* TiN (001)–NiSi (210) (MnP type) interface: ML-r2SCAN+rVV10 (remark: this method failed a lab check) reversible work per unit area to separate the interface into two free surfaces 1.7 J/m2